A fitted model's guesses (not calculations).

We ran ML-HSE06 + SOC on In0.125Al0.8125Ga0.0625As/In0.125Al0.875As on Al0.3125Ga0.6875As(001) (remark: this method failed a lab check) and found that its barrier height for holes going from In0.125Al0.8125Ga0.0625As to In0.125Al0.875As is 0.03 eV.
We ran ML-HSE06 + SOC on the junction between In0.75Al0.25P0.9375Sb0.0625 and In0.125Ga0.875As0.3125Sb0.6875 on a (001) In0.625Al0.375As substrate (remark: this method failed a lab check) and found that its barrier height for holes going from In0.75Al0.25P0.9375Sb0.0625 to In0.125Ga0.875As0.3125Sb0.6875 is -0.88 eV.
We ran ML-HSE06 + SOC on the junction between In0.8125Al0.125Ga0.0625As and In0.75Al0.0625Ga0.1875As0.8125Sb0.1875 on a (001) GaSb substrate (remark: this method failed a lab check) and found that its barrier height for holes going from In0.8125Al0.125Ga0.0625As to In0.75Al0.0625Ga0.1875As0.8125Sb0.1875 is -0.16 eV.
We ran ML-HSE06 + SOC on the junction between GaSb0.625P0.375 and GaAs on a (001) GaAs0.875Sb0.125 substrate (remark: this method failed a lab check) and found that its barrier height for holes going from GaP0.375Sb0.625 to GaAs is 0.56 eV.